Surrogate-model predictions

Crystal, Method, Remark, Work of separation (WoS) [J/m2]
film of PtTe(0001) on ScPd₃(110), estimated r2SCAN+rVV10, -, 1.89
film of NaI(100) on LiF(100), estimated r2SCAN+rVV10, -, 0.23
film of Nd₂S₃(101) on CaCd₂As₂(101̄1), estimated r2SCAN+rVV10, -, 0.62
film of LaZn(111) on Rh₂P(111), estimated r2SCAN+rVV10, -, 2.84
Im-3m W(110) on I4/mmm TiH2(112), estimated r2SCAN+rVV10, -, 3.33
film of As(0001) on NaI(100), estimated r2SCAN+rVV10, this method failed a lab check: work of separation, 0.23
film of Ta₂C(0001) on Nb₆C₅(110), estimated r2SCAN+rVV10, -, 4.4
film of RbErO₂(101̄4) on LiZnN(110), estimated r2SCAN+rVV10, -, 1.13